A: Al3F21Ga4 has an ML-estimated highest phonon frequency of 690 cm-1.
By comparison, the ML-estimated energy gap of NaGeBO4 (space group P21/c) is 6.2 electron-volts.
At 300 K, MgSe0.96S0.04 has an ML-estimated band-gap energy of 4.59 eV.
Note that the room-temperature ML-estimated band gap of I2N6Ti (P21) is 1.62 eV.
Nominal ML-estimated bulk modulus K of Ge6Na (Cmcm): 62 GPa
In KCd0.95Sn0.05CO3F, ML-estimated band gap energy is 5.21 eV.
# ML-estimated band-gap energy of Ni8S8Cl: 0.01 electronvolts
- Bi2F21Fe5: ML-estimated energy of formation ~ -2.5 eV/at.
Furthermore, C2Co2O7 exhibits an ML-estimated bandgap of 2.78 electronvolts.
Property summary for Cd8Cu3Mg2S13: ML-estimated bulk modulus, 50 GPa.
The ML-estimated shear modulus μ shown by Co2CrO5 is 38 GPa.
For Cs2S8Sn3Zn (P21/c), the room-temperature ML-estimated band gap is 2.04 eV.